Estimated by a model fitted to DFT

Calculations on Mg interstitial in charge state 0 in Y2O3 (Ia-3) (bixbyite) with estimated r2SCAN yield a hopping barrier for long-range diffusion of 0.95 eV.
With ML-estimated r2SCAN, we obtain for the S_N-V_N pair carrying total charge 0 in AlN (wurtzite) a migration barrier of 5.13 eV.
With estimated r2SCAN, we obtain for Co on interstitial sites in charge state 0 in cuprite Cu2O a long-range migration barrier of 0.48 eV.
Calculations on migration of interstitial Sc in LaAlO3 (R-3c) (rhombohedral, charge +3) with ML-predicted r2SCAN yield a hopping barrier for long-range diffusion of 1.73 eV.
Calculations on La migration by the interstitial mechanism in ZnS (F-43m) (zinc-blende, charge +3) with surrogate HSE06 yield a migration barrier of 1.5 eV.
Calculations on interstitial Mn in the 0 charge state in SiC (F-43m) (3C) with surrogate HSE06 yield an activation energy for migration of 2.35 eV.
Calculations on interstitial Cd atoms [0] in Sc2O3 (bixbyite) with ML-estimated r2SCAN yield a migration barrier of 0.98 eV.
Calculations on the F_P-V_P pair [+3] in GaP (zinc-blende) with ML-estimated r2SCAN yield a hopping barrier for long-range diffusion of 2.47 eV.
With estimated r2SCAN, we obtain for Ta_i^+1 in ZrO2 (monoclinic) an activation energy for migration of 2.72 eV.
With ML-predicted HSE06, we obtain for substitutional Cl on the O sublattice diffusing with a O vacancy in charge state +3 in ZrSiO4 (I41/amd) (zircon-type) a long-range migration barrier of 2.76 eV.
Calculations on W migration by the interstitial mechanism in In2O3 (Ia-3) (bixbyite, charge +2) with estimated HSE06 yield an energy barrier for diffusion (excluding formation) of 1.93 eV.
Calculations on interstitial Br with charge +1 in ZnSe (zinc-blende) with ML-r2SCAN yield a long-range migration barrier of 0.59 eV.